Nb3Ir on GaN(0001)
functional: ML-r²SCAN with HSE06 band edges
remark: this method failed a lab check
Φ_Bn: 0.65 eV

PdGe on β-Ga2O3(-201)
functional: ML-r²SCAN with HSE06 band edges
remark: this method failed a lab check
Φ_Bn: 0.70 eV

O-terminated diamond (110) covered by WNi4
functional: ML-r²SCAN with HSE06 band edges
remark: this method failed a lab check
Φ_Bn: 3.65 eV

aluminum nitride (10-10) covered by Zr5Te4
functional: ML-r²SCAN with HSE06 band edges
remark: this method failed a lab check
Φ_Bn: 2.35 eV

TaV2 on AlGaN2(0001)
functional: ML-r²SCAN with HSE06 band edges
remark: this method failed a lab check
Φ_Bn: 1.14 eV

zinc sulfide (001) covered by niobium monoboride
functional: ML-r²SCAN with HSE06 band edges
remark: this method failed a lab check
Φ_Bn: 1.12 eV

4H-SiC (000-1) covered by ScGa
functional: ML-r²SCAN with HSE06 band edges
remark: this method failed a lab check
Φ_Bn: 1.27 eV

β-Ga2O3 (100) covered by YZn3
functional: ML-r²SCAN with HSE06 band edges
remark: this method failed a lab check
Φ_Bn: 0.05 eV

InAlAs2 (110) covered by Ta3Sn
functional: ML-r²SCAN with HSE06 band edges
remark: this method failed a lab check
Φ_Bn: 0.52 eV

cadmium sulfide (10-10) covered by niobium digermanide
functional: ML-r²SCAN with HSE06 band edges
remark: this method failed a lab check
Φ_Bn: 0.20 eV

O-terminated diamond (001) covered by RhSn2
functional: ML-r²SCAN with HSE06 band edges
remark: this method failed a lab check
Φ_Bn: 3.20 eV

germanium (110) covered by V3Sb
functional: ML-r²SCAN with HSE06 band edges
remark: this method failed a lab check
Φ_Bn: 0.58 eV

O-terminated diamond (001) covered by Pt2Sn3
functional: ML-r²SCAN with HSE06 band edges
remark: this method failed a lab check
Φ_Bn: 3.14 eV

SrVO3 on Ge(111)
functional: ML-r²SCAN with HSE06 band edges
remark: this method failed a lab check
Φ_Bn: 0.41 eV

NiSb on Ge(001)
functional: ML-r²SCAN with HSE06 band edges
remark: this method failed a lab check
Φ_Bn: 0.63 eV

6H-SiC (000-1) covered by tungsten
functional: ML-r²SCAN with HSE06 band edges
remark: this method failed a lab check
Φ_Bn: 1.11 eV

3C-SiC (110) covered by nickel germanide
functional: ML-r²SCAN with HSE06 band edges
remark: this method failed a lab check
Φ_Bn: 0.68 eV

Pd on c-BN(110)
functional: ML-r²SCAN with HSE06 band edges
remark: this method failed a lab check
Φ_Bn: 3.10 eV

germanium (110) covered by NiZn
functional: ML-r²SCAN with HSE06 band edges
remark: this method failed a lab check
Φ_Bn: 0.50 eV

silicon (110) covered by lanthanum dicarbide
functional: ML-r²SCAN with HSE06 band edges
remark: this method failed a lab check
Φ_Bn: 0.45 eV

germanium (111) covered by Zr2Cu
functional: ML-r²SCAN with HSE06 band edges
remark: this method failed a lab check
Φ_Bn: 0.47 eV

AlGaSb2 (001) covered by HfGa3
functional: ML-r²SCAN with HSE06 band edges
remark: this method failed a lab check
Φ_Bn: 0.49 eV

AlGaN2 (000-1) covered by rhenium
functional: ML-r²SCAN with HSE06 band edges
remark: this method failed a lab check
Φ_Bn: 1.66 eV

3C-SiC (001) covered by CuZn
functional: ML-r²SCAN with HSE06 band edges
remark: this method failed a lab check
Φ_Bn: 0.52 eV